Estimated by a model fitted to DFT

Crystal, Method, Remark, Ideal work of separation [J m⁻²]
tetragonal Nb3B2(110)/chalcopyrite-type CuPN2(101) junction, ML-r2SCAN+rVV10, this method failed a lab check: work of separation, 3.63